# Surrogate-model predictions (not first-principles results)

With ML-r2SCAN+rVV10 with HSE06 band edges, we obtain for Fe(110) on LiF(110) (rock salt structure) an electron barrier of 5.5 eV.
Calculations on the Os (0001)–Ti-terminated CaTiO3 (010) interface with ML-r2SCAN+rVV10 with HSE06 band edges yield an electron barrier of 0.7 eV.
With ML-r2SCAN+rVV10 with HSE06 band edges, we obtain for the Au (111)–LaScO3 (010) interface an electron barrier of 4.0 eV.
With ML-r2SCAN+rVV10 with HSE06 band edges, we obtain for the Ba (110)–SrMoO4 (001) interface an electron barrier of 0.4 eV.
With ML-r2SCAN+rVV10 with HSE06 band edges, we obtain for the Pd (001)–LaInO3 (010) interface an electron barrier of 2.5 eV.
Calculations on the Pd (111)–BaWO4 (101) interface with ML-r2SCAN+rVV10 with HSE06 band edges yield an electron barrier of 3.2 eV.
Calculations on Au(001) on YVO4(110) (zircon structure) with ML-r2SCAN+rVV10 with HSE06 band edges yield an electron barrier of 0.6 eV.
Calculations on the Sn (100)–Li3PO4 (010) interface with ML-r2SCAN+rVV10 with HSE06 band edges yield an electron barrier of 4.6 eV.
With ML-r2SCAN+rVV10 with HSE06 band edges, we obtain for Fe(110) on InTaO4(−111) (wolframite structure) an electron barrier of 1.8 eV.
Calculations on the Tl (0001)–YF3 (010) interface with ML-r2SCAN+rVV10 with HSE06 band edges yield an electron barrier of 3.1 eV.
With ML-r2SCAN+rVV10 with HSE06 band edges, we obtain for Re(0001) on SiO2(001) (α-cristobalite structure) an electron barrier of 3.4 eV.
Calculations on the Ni (111)–LaInO3 (001) interface with ML-r2SCAN+rVV10 with HSE06 band edges yield an electron barrier of 1.6 eV.
With ML-r2SCAN+rVV10 with HSE06 band edges, we obtain for the Cu3Au (111)–BeO (11−20) interface an electron barrier of 5.3 eV.
With ML-r2SCAN+rVV10 with HSE06 band edges, we obtain for the Pd (111)–KCl (110) interface an electron barrier of 3.1 eV.
With ML-r2SCAN+rVV10 with HSE06 band edges, we obtain for the Tl (0001)–Li3PO4 (010) interface an electron barrier of 4.1 eV.
Calculations on the Pb (001)–La2SiO5 (100) interface with ML-r2SCAN+rVV10 with HSE06 band edges yield an electron barrier of 2.8 eV.
With ML-r2SCAN+rVV10 with HSE06 band edges, we obtain for Ti(0001) on CeO2(111) (fluorite structure) an electron barrier of 0.7 eV.
With ML-r2SCAN+rVV10 with HSE06 band edges, we obtain for the W (110)–BaSO4 (001) interface an electron barrier of 3.6 eV.
Calculations on the Na (110)–Y2O3 (110) interface with ML-r2SCAN+rVV10 with HSE06 band edges yield an electron barrier of 1.4 eV.
With ML-r2SCAN+rVV10 with HSE06 band edges, we obtain for the Pd (001)–CaO (110) interface an electron barrier of 2.8 eV.
Calculations on the Ni (001)–SrO (110) interface with ML-r2SCAN+rVV10 with HSE06 band edges yield an electron barrier of 1.7 eV.
Calculations on the Pt (001)–NaCl (110) interface with ML-r2SCAN+rVV10 with HSE06 band edges yield an electron barrier of 3.1 eV.
Calculations on the Pt (001)–brookite-structured TiO2 (001) interface with ML-r2SCAN+rVV10 with HSE06 band edges yield an electron barrier of 1.1 eV.
Calculations on the Re (0001)–La2SiO5 (−101) interface with ML-r2SCAN+rVV10 with HSE06 band edges yield an electron barrier of 2.6 eV.
Calculations on the Ag (001)–Al2SiO5 (101) interface with ML-r2SCAN+rVV10 with HSE06 band edges yield an electron barrier of 2.7 eV.
Calculations on the Cr (110)–SnO2 (101) interface with ML-r2SCAN+rVV10 with HSE06 band edges yield an electron barrier of -0.4 eV.
With ML-r2SCAN+rVV10 with HSE06 band edges, we obtain for V(110) on BeAl2O4(100) (olivine structure) an electron barrier of 4.2 eV.
With ML-r2SCAN+rVV10 with HSE06 band edges, we obtain for the Ta (110)–BeAl2O4 (100) interface an electron barrier of 4.3 eV.
Calculations on the Sn (100)–WO3 (001) interface with ML-r2SCAN+rVV10 with HSE06 band edges yield an electron barrier of 0.2 eV.
Calculations on the Ni (111)–AlF3 (01−12) interface with ML-r2SCAN+rVV10 with HSE06 band edges yield an electron barrier of 2.2 eV.
With ML-r2SCAN+rVV10 with HSE06 band edges, we obtain for the Cu3Au (111)–layered boron nitride-structured BN (0001) interface an electron barrier of 3.5 eV.
With ML-r2SCAN+rVV10 with HSE06 band edges, we obtain for the Ga (010)–Zr-terminated SrZrO3 (101) interface an electron barrier of 1.8 eV.